ML-r2SCAN+rVV10 gives hexagonal Zn(0001) deposited on orthorhombic W2C(101) (remark: this method failed a lab check) a work of separation per unit area of 3.05 J/m^2. ML-r2SCAN+rVV10 predicts that bcc Cs(110) deposited on rhombohedral NiCl2(0001) (remark: this method failed a lab check) has a work of separation per unit area of 0.81 J/m^2. ML-r2SCAN+rVV10 gives P63mc CdS(0001)B on R-3c AlF3(0001), fit 3 (remark: this method failed a lab check) a work of separation per unit area of 0.84 J/m^2. ML-r2SCAN+rVV10 predicts that tetragonal BaMoO4(001) deposited on cubic GaAs(110) (remark: this method failed a lab check) has a work of separation per unit area of 0.52 J/m^2. ML-r2SCAN+rVV10 predicts that fcc Pt(100) deposited on tetragonal CuInSe2(110) (remark: this method failed a lab check) has a work of separation per unit area of 2.25 J/m^2. ML-r2SCAN+rVV10 gives Pm-3m ErMg(110) on P63/mcm Hf5Si3(0001) (remark: this method failed a lab check) a work of separation per unit area of 2.73 J/m^2. ML-r2SCAN+rVV10 predicts that cubic LaPd3(100) deposited on monoclinic CuAl(11-2) (remark: this method failed a lab check) has a work of separation per unit area of 3.90 J/m^2. ML-r2SCAN+rVV10 predicts that hexagonal AcBr3(11-20) deposited on tetragonal InGaAs2(100) [zincblende (110)] (remark: this method failed a lab check) has a work of separation per unit area of 0.26 J/m^2. ML-r2SCAN+rVV10 gives tetragonal InGaSb2(100) [zincblende (110)] deposited on trigonal SrSb2O6(10-11) (remark: this method failed a lab check) a work of separation per unit area of 0.80 J/m^2. ML-r2SCAN+rVV10 predicts that tetragonal Cu2HgSiTe4(001) deposited on rhombohedral LaAlO3(01-12) (remark: this method failed a lab check) has a work of separation per unit area of 0.93 J/m^2. ML-r2SCAN+rVV10 predicts that P63/mmc AgAlO2(10-10) on Amm2 BaTiO3(010) (remark: this method failed a lab check) has a work of separation per unit area of 0.80 J/m^2. ML-r2SCAN+rVV10 predicts that cubic Ca(110) deposited on rhombohedral KTbS2(10-14) (remark: this method failed a lab check) has a work of separation per unit area of 0.66 J/m^2. ML-r2SCAN+rVV10 gives R-3c NdAlO3(10-11) on Pbam Ca2SnO4(111) (remark: this method failed a lab check) a work of separation per unit area of 1.87 J/m^2. ML-r2SCAN+rVV10 predicts that tetragonal Zr2Ni(211) deposited on monoclinic TaON(11-1) (remark: this method failed a lab check) has a work of separation per unit area of 3.19 J/m^2. ML-r2SCAN+rVV10 predicts that cubic Ca(100) deposited on zinc-blende BeTe(110) (remark: this method failed a lab check) has a work of separation per unit area of 1.09 J/m^2. ML-r2SCAN+rVV10 predicts that β′-NbRu(111) deposited on α-Ti3SiC2(0001) (remark: this method failed a lab check) has a work of separation per unit area of 4.92 J/m^2.